Estimates for ideal, clean interfaces

a film of PdHg (101) [P4/mmm] on NdGa₂ (0001) [P6/mmm] was studied in estimated r2SCAN+rVV10, where its separation work equals 2.5 J/m^2.